Surrogate-model predictions

Crystal  Symmetry  System  Method  Result
bixbyite In2O3  Ia-3  nearest-neighbor pair of a sodium interstitial and tellurium substituting for oxygen  ML-estimated HSE06  binding energy for E_F pinned at the conduction band's bottom 0.21 eV
monoclinic HfO2  -  In in place of one Hf atom next to a Hf atom at an interstitial site  estimated HSE06  complex binding energy, In_Hf(-1) + Hf_i(-2) → In_Hf–Hf_i(-3) 0.69 eV
wurtzite ZnO  -  B_Zn-In_Zn complex  ML-estimated HSE06  binding energy (positive if they attract) (between neutral defects) -0.36 eV
alpha-Al2O3  -  substitutional Cl on the O site adjacent to a single C interstitial  ML-predicted HSE06  pair binding energy at total charge +2 -0.21 eV
zinc-blende GaSb  F-43m  P on the Ga site beside a C atom occupying a Ga site  estimated HSE06  reaction energy gain for C_Ga(+1) + P_Ga(+2) → C_Ga–P_Ga(+3) -0.21 eV
anatase TiO2  -  one Sc atom in place of a host Ti atom and interstitial Fe on neighbouring sites  ML-HSE06  binding energy (positive if they attract) (Sc_Ti(0) + Fe_i(+3) → Sc_Ti–Fe_i(+3)) 0.29 eV
alpha-quartz SiO2  P3221  Ga_O-C_i complex  ML-estimated HSE06  charge-conserving binding energy for Ga_O(+1) + C_i(+1) → Ga_O–C_i(+2) 2.56 eV
sinoite (Si2N2O)  -  Cl interstitial adjacent to the N_i defect  ML-predicted HSE06  binding energy (positive if they attract) (Cl_i(+1) + N_i(+1) → Cl_i–N_i(+2)) 0.22 eV
silicon  -  Pt_Si substitutional defect directly beside Ag on the Si sublattice  ML-predicted HSE06  binding energy for Ag_Si(-1) + Pt_Si(0) → Ag_Si–Pt_Si(-1) 1.72 eV
ZnTe  F-43m  complex of the B_Zn substitutional defect and Fe occupying one Zn site at nearest-neighbour separation  ML-estimated HSE06  defect-pair binding energy for B_Zn(+1) + Fe_Zn(0) → B_Zn–Fe_Zn(+1) 0.16 eV
cuprite Cu2O  -  vacant O site in the first coordination shell of Lu substituting for Cu  estimated HSE06  fixed-charge binding energy (q = +2) 0.19 eV
rutile SnO2  -  nearest-neighbour configuration of a single Zn atom replacing Sn and Ca occupying one Sn site  ML-predicted HSE06  charge-neutral pair binding energy 1.55 eV
C  Fd-3m  F interstitial paired with Sn on the C sublattice at nearest-neighbour distance  estimated HSE06  binding energy with pair and constituents neutral 1.04 eV
A-La2O3  -  Ca substituting for La adjacent to a single Ge atom replacing La  surrogate HSE06  neutral binding energy 3.7 eV
zinc-blende GaAs  -  complex of substitutional As on the Ga sublattice and a Be atom occupying a Ga site  estimated HSE06  association energy for As_Ga(0) + Be_Ga(-1) → As_Ga–Be_Ga(-1) 0.07 eV
monoclinic ZrO2  -  complex of hafnium replacing a zirconium atom and substitutional indium on the zirconium sublattice  ML-HSE06  pair binding energy (Hf_Zr(0) + In_Zr(-1) → Hf_Zr–In_Zr(-1)) 0.01 eV